Surrogate-model predictions

Compound	Method	Remark	Result
hexagonal Ta3AlC2 (0001) grown on cubic RbBr (100)	ML-r²SCAN+rVV10	this method failed a lab check: work of separation	work per unit area to separate the interface into two free surfaces 0.56 J m-2
cubic V3Sb (110) grown on hexagonal Ti3Se4 (10-10)	ML-r²SCAN+rVV10	-	work per unit area to separate the interface into two free surfaces 2.97 J m-2
tetragonal TiAlN2 (001) [rock salt (100)] grown on tetragonal BaCu2O2 (001)	ML-r²SCAN+rVV10	this method failed a lab check: work of separation	work per unit area to separate the interface into two free surfaces 1.86 J m-2
cubic BaSnO3 (100) grown on tetragonal Pr2O2Te (103)	ML-r²SCAN+rVV10	-	work per unit area to separate the interface into two free surfaces 1.55 J m-2
tetragonal Co2B (211) grown on cubic YH2 (111)	ML-r²SCAN+rVV10	-	work per unit area to separate the interface into two free surfaces 2.55 J m-2
tetragonal NbAs (101) grown on hexagonal InN (0001)A	ML-r²SCAN+rVV10	this method failed a lab check: work of separation	work per unit area to separate the interface into two free surfaces 3.19 J m-2
cubic AuZn (111) grown on tetragonal Cr5B3 (001)	ML-r²SCAN+rVV10	-	work per unit area to separate the interface into two free surfaces 3.55 J m-2
Fd-3m LaRu2(111) on P63/mcm Nb5N6(0001)	ML-r²SCAN+rVV10	-	work per unit area to separate the interface into two free surfaces 4.09 J m-2
body-centered cubic Li (100) grown on Cu3Au-type NbIr3 (100)	ML-r²SCAN+rVV10	-	work per unit area to separate the interface into two free surfaces 3.37 J m-2
P-6m2 LiPd(10-10) on P-62m SrAs(10-10)	ML-r²SCAN+rVV10	this method failed a lab check: work of separation	work per unit area to separate the interface into two free surfaces 1.97 J m-2
ThO2 (110) with a Sr (111) overlayer	ML-r²SCAN+rVV10	this method failed a lab check: a work of adhesion's change between two substrates	reversible work per unit area to separate the interface into two free surfaces 0.9 J m-2
hexagonal NdGa2 (10-12) grown on NaCl-type NdS (100)	ML-r²SCAN+rVV10	-	work per unit area to separate the interface into two free surfaces 1.55 J m-2
P4/mmm MnPt(001) on Fm-3m SrS(100)	ML-r²SCAN+rVV10	this method failed a lab check: work of separation	work per unit area to separate the interface into two free surfaces 1.02 J m-2
rhombohedral KNdS2 (10-14) grown on kesterite-type Cu2ZnGeTe4 (001)	ML-r²SCAN+rVV10	-	work per unit area to separate the interface into two free surfaces 0.76 J m-2
orthorhombic SiSe2 (100) grown on orthorhombic BeSiN2 (100)	ML-r²SCAN+rVV10	-	work per unit area to separate the interface into two free surfaces 0.43 J m-2
hexagonal MoC (10-10) grown on monoclinic MgGeO3 (110)	ML-r²SCAN+rVV10	this method failed a lab check: work of separation	work per unit area to separate the interface into two free surfaces 0.85 J m-2
rhombohedral Ni3S2 (10-11) grown on L12-ordered CuAu3 (100)	ML-r²SCAN+rVV10	-	work per unit area to separate the interface into two free surfaces 2.08 J m-2
cation-ordered rock-salt Li3NbO4 (100) grown on orthorhombic RuP2 (101)	ML-r²SCAN+rVV10	-	work per unit area to separate the interface into two free surfaces 0.83 J m-2
Fm-3m ScB12(111) on Pnma ThSe2(001)	ML-r²SCAN+rVV10	this method failed a lab check: work of separation	work per unit area to separate the interface into two free surfaces 1.66 J m-2
hexagonal Hf (10-10) grown on trigonal ZrS2 (0001)	ML-r²SCAN+rVV10	this method failed a lab check: work of separation	work per unit area to separate the interface into two free surfaces 2.23 J m-2
monoclinic HfSe3 (001) grown on cubic La2Hf2O7 (110)	ML-r²SCAN+rVV10	-	work per unit area to separate the interface into two free surfaces 0.35 J m-2
cubic ZrMo2 (100) grown on tetragonal Pd4S (001)	ML-r²SCAN+rVV10	-	work per unit area to separate the interface into two free surfaces 5.23 J m-2
Pnma Nb2C(100) on P63/mmc MoSe2(0001)	ML-r²SCAN+rVV10	this method failed a lab check: work of separation	work per unit area to separate the interface into two free surfaces 1.47 J m-2
hexagonal MoP (10-10) grown on tetragonal NbPd3 (001)	ML-r²SCAN+rVV10	-	work per unit area to separate the interface into two free surfaces 3.87 J m-2
I4/mcm Mo5Si3(110) on Pnnm FeP2(010)	ML-r²SCAN+rVV10	this method failed a lab check: work of separation	work per unit area to separate the interface into two free surfaces 3.34 J m-2
cubic CdF2 (111) grown on cubic BP (111)B	ML-r²SCAN+rVV10	-	work per unit area to separate the interface into two free surfaces 0.85 J m-2
rhombohedral Ca2PI (10-14) grown on trigonal PtS2 (0001)	ML-r²SCAN+rVV10	-	work per unit area to separate the interface into two free surfaces 0.5 J m-2
tetragonal Ta2Ni (211) grown on trigonal Er2O2Se (0001)	ML-r²SCAN+rVV10	this method failed a lab check: work of separation	work per unit area to separate the interface into two free surfaces 2.52 J m-2
L12 VRh3 (100) grown on CsCl-type PrMg (100)	ML-r²SCAN+rVV10	-	work per unit area to separate the interface into two free surfaces 3.96 J m-2
body-centered cubic Na (100) grown on 1:2 ordered perovskite Ba3MgNb2O9 (01-11)	ML-r²SCAN+rVV10	this method failed a lab check: work of separation	work per unit area to separate the interface into two free surfaces 1.24 J m-2
hexagonal SrPd5 (0001) grown on cubic ScPd3 (111)	ML-r²SCAN+rVV10	-	work per unit area to separate the interface into two free surfaces 3.55 J m-2
Pmc21 ScAlN2(010) [wurtzite (10-10)] on Fm-3m CdF2(111)	ML-r²SCAN+rVV10	-	work per unit area to separate the interface into two free surfaces 1.78 J m-2